* nickel monoaluminide (110) bonded to B-type pentoxide-type niobium pentoxide (100): ML-r²SCAN+rVV10 with HSE06 band edges Φ$_{Bn}$ 0.36 eV
* vanadium(110) bonded to Sn-terminated orthorhombic perovskite-type strontium stannate (010): ML-r²SCAN+rVV10 with HSE06 band edges Φ$_{Bn}$ 0.07 eV
* copper(001) bonded to gallium oxide (010) (β-gallia type): ML-r²SCAN+rVV10 with HSE06 band edges Φ$_{Bn}$ 1.26 eV
* CuZn(110) bonded to lithium niobate-type lithium niobate (11−20): ML-r²SCAN+rVV10 with HSE06 band edges Φ$_{Bn}$ 0.75 eV